ML estimates for materials that may not exist (not calculations):

ML-r²SCAN run on tetragonal Al2Th5Lu6CN7 (I-4m2, No. 119) finished: imaginary part of the interband dielectric function at 0.75 eV = 26.5
ML-r²SCAN run on orthorhombic VFe5Sc6 (Immm, No. 71) finished: imaginary part of the interband dielectric function at 0.75 eV = 38.6
ML-r²SCAN run on hexagonal Pd2LuB (P6_222, No. 180) finished: imaginary part of the interband dielectric function at 0.75 eV = 45.7
ML-r²SCAN run on rhombohedral ScPd3Ba2 (R-3m, No. 166) finished: imaginary part of the interband dielectric function at 0.75 eV = 31.0
ML-r²SCAN run on HfMoMgC (P-6m2) finished: imaginary part of the interband dielectric function at 0.75 eV = 41.7
ML-r²SCAN run on tetragonal InPd4Mg3 (I4/mmm, No. 139) finished: imaginary part of the interband dielectric function at 0.75 eV = 13.9
ML-r²SCAN run on monoclinic Si3BTe (P2_1/m, No. 11) finished: imaginary part of the interband dielectric function at 0.75 eV = 4.17
ML-r²SCAN run on monoclinic Ni2YSb (P2_1/m, No. 11) finished: imaginary part of the interband dielectric function at 0.75 eV = 36.3